Values estimated by a neural network

We ran ML-DFT-r2SCAN on glassy hafnium aluminum oxynitride (Al/(Hf+Al) = 0.24, N/(N+O) = 0.43) (remark: a learned potential made the glass) and found that its low-frequency dielectric constant is 20.9.
We ran ML-DFT-r2SCAN on amorphous La71Ba29 oxide (remark: a learned potential made the glass) and found that its low-frequency dielectric constant is 22.4.